These calculated values have been blurred a little, so none is exact.

Estimated ΔE_seg per defect for the Si-doped Ir Σ11(113) GB (tight substitutional site) (approximate r²SCAN (VASP, on a learned potential's structure, cutoff ev: 450, mesh ang: 32)): about -0.66 eV.
Checked the approximate HSE06 energy for Ga-site substitution in the second In0.5Ga0.5P atomic layer with respect to the main interfacial site for Sc replacing Al, Ga or In at the interface of In0.5Al0.5P grown on (001) In0.5Ga0.5P (at a coverage of 1.55 × 10¹⁴ atoms cm⁻²) and got -0.01 eV.
For the binding energy Eb (positive = bound) for neutral defects of the Cl–vacancy complex (Cl_S–V_S) in 2H-molybdenum disulphide (P6_3/mmc, hexagonal), approximate HSE06 yields about 0.88 eV.
In the approximate r²SCAN description of a defect pair of Si-site vanadium and a C vacancy in 4H-silicon carbide, the binding energy Eb (positive = bound) for (vanadium_Si-V_C)′ formed from vanadium_Si′ + V_C^{×} is 3.02 eV.
For the binding energy Eb (positive = bound) for neutral defects of the Sr–vacancy complex (Sr_Hf–V_O) in monoclinic hafnia (remark: the host may rearrange around Sr_Hf(0)), approximate HSE06 yields about 6.94 eV.
Within the approximate r²SCAN+rVV10 approximation, the work of interfacial separation for the LaN (100)/PtGeSe (010) interface takes the value about 0.58 J m⁻².
